Machine-learning estimates, not calculations

Calculations on In on the Zr sublattice in the first coordination shell of H at an interstitial site in monoclinic ZrO2 (space group P21/c) with ML-HSE06 yield a fixed-charge binding energy (q = 0) of 0.46 eV.
With ML-HSE06, we obtain for one Na atom in an interstitial position next to one Be atom in an interstitial position in molybdenite (MoS2) (space group P63/mmc) a charge-conserving binding energy for Be_i(+1) + Na_i(+1) → Be_i–Na_i(+2) of -0.38 eV.
Calculations on the -1 state of mobile interstitial As in TiO2 (space group P42/mnm) (rutile) with surrogate HSE06 yield an activation energy for migration of 0.8 eV.
With estimated HSE06, we obtain for Li on the Sc sublattice adjacent to interstitial Na in bixbyite Sc2O3 a binding energy of the neutral pair of 5.4 eV.
With ML-predicted HSE06, we obtain for Bi on Si's site next to Mg on Si's site in diamond cubic Si (space group Fd-3m) (remark: shallow levels aren't counted) a transition level above valence band (+1/0) of 0.22 eV.
With ML-r2SCAN, we obtain for interstitially diffusing N carrying total charge -1 in YOF (rhombohedral) an activation energy for migration of 1.4 eV.
With ML-estimated HSE06, we obtain for O replacing a F atom paired with a missing F atom in CaF2 (space group Fm-3m) a binding energy (positive if they attract) (O_F(-1) + v_F(+1) → O_F–v_F(0)) of 1.03 eV.
Calculations on Cr interstitial, q = 0 in Y3Al5O12 (space group Ia-3d) (garnet) with ML-estimated HSE06 yield a rate-limiting migration barrier of 0.83 eV.
Calculations on Zr(i) with charge 0 in Al2O3 (space group R-3c) (corundum) with ML-predicted r2SCAN yield a kinetic barrier to long-range diffusion of 2.31 eV.
With ML-estimated HSE06 hybrid DFT, we obtain for a complex of a vanadium interstitial and a hafnium-site vacancy in monoclinic HfO2 (space group P2_1/c) a binding energy (positive if they attract) (v_Hf(0) + vanadium_i(+3) → v_Hf–vanadium_i(+3)) of 2.13 eV.
Calculations on a single O vacancy in the first coordination shell of Zn substituting for O in wurtzite ZnO with ML-HSE06 yield a binding energy (positive if they attract) (Zn_O(+2) + v_O(+2) → Zn_O–v_O(+4)) of -0.51 eV.
With ML-HSE06, we obtain for the Ru interstitial, q = +1 in wurtzite GaN a hopping barrier for long-range diffusion of 1.32 eV.